A fitted model's guesses for known or invented materials (not first-principles results):

ML-DFT (r2SCAN) predicts that a (101)-oriented CrFeY2O6 surface (P2_1/c, no. 14) has a surface formation energy of 1.62 J/m2. ML-DFT (r2SCAN) gives the (1-10) surface of Ag7NbS6 (P1) a surface formation energy of 0.27 J/m2. ML-DFT (r2SCAN) gives a (100)-oriented Hg8Cs16I7F24Cl surface (Cm, no. 8) a surface formation energy of 0.13 J/m2. ML-r2SCAN+rVV10 predicts that the (21-31) surface of BaPbBr3 (R-3c) has a surface formation energy of 0.20 J/m2.